Estimated by a model fitted to DFT

ML-r2SCAN+rVV10 gives CuInS₂(101)/ZnRh₂O₄(110) a W_sep of 1.73 J m-2.

ML-r2SCAN+rVV10 predicts that tetragonal GeO₂(100)/tetragonal ZrO₂(001) has a W_sep of 0.61 J m-2.

ML-r2SCAN+rVV10 gives TaN(101̄0) [P6̄2m]/Al₅C₃N(0001) (remark: this method failed a lab check: work of separation) a W_sep of 2.77 J m-2.

ML-r2SCAN+rVV10 predicts that P6/mmm FeSn(20-21) on P6/mmm TiB2(0001) has a W_sep of 3.64 J m-2.

ML-r2SCAN+rVV10 predicts that SrMg₂N₂(0001)/In₄Sn₃O₁₂(011̄) has a W_sep of 2.1 J m-2.

ML-r2SCAN+rVV10 predicts that ferroelectric orthorhombic HfO₂(110)/CuBS₂(101) has a W_sep of 1.2 J m-2.

ML-r2SCAN+rVV10 predicts that P4/nmm Ta2Se(001) on R-3m PtCoO2(01-12) has a W_sep of 0.68 J m-2.

ML-r2SCAN+rVV10 predicts that ScGe₂(010)/BiOCl(001) (remark: this method failed a lab check: work of separation) has a W_sep of 1.08 J m-2.